Neural-network predictions for known or invented materials (not first-principles results)

| Crystal | Space group | Case | Functional | Defect formation energy [eV] |
|---|---|---|---|---|
| Ga₅TlO₈F₂ | No. 12 | neutral O vacancy (V_O), at the O-rich extreme | ML-r²SCAN | 2.5 |